Q: What does an ML model of the study of a defect (r2SCAN, against HSE06's band edges) give for interstitial Ga in tetragonal ordered Mg0.5Hg0.5SiAs2 (I-4) (remark: further charges may be stable)?
A: The defect's formation energy in mid-gap, under the growth that favours it is 2.69 eV.